calcium nickel telluride CaNi3Te4 [#65] | ML-LDA | predicted bandgap energy 0.00 eV